Mg$_{3}$HgS$_{4}$ (magnesium mercury sulfide) (space group P$\bar{4}$3m), sulfur self-interstitial; ML-r2SCAN+rVV10 with HSE06 band edges (remark: further charges may be stable); transition level below conduction band (+1/0): 2.25 eV
intermetallic MnPd$_{3}$Au (space group P4/mbm); ML-r²SCAN; elastic constant (C44): 77.5 GPa
La$_{2}$Ge$_{2}$As$_{2}$Se$_{9}$ (space group P2$_{1}$/c); ML-r2SCAN+rVV10 shifted to the HSE06 gap; efficiency of an ideal solar cell 0.5 μm thick by direct absorption: 19.9 %
intermetallic Sc$_{2}$Ni$_{2}$Ru (space group Immm); ML-r²SCAN; volume: 15.4 Å³ per atom
CeWO$_{5}$ (cerium tungsten oxide) (space group C2/c); ML-r2SCAN + spin-orbit coupling; r2SCAN gap with the coupling: 1.58 eV
gunningite (ZnSO$_{4}$·H$_{2}$O); ML-r²SCAN; hole Frohlich coupling: 6.5
W(110) on top of TiSi(001); ML-r2SCAN+rVV10; spacing: 1.90 Å
Pnma SrV2O6(001) on I-42d CuGaSe2(110); ML-r2SCAN+rVV10 with HSE06 band edges; conduction offset (film less substrate): -0.28 eV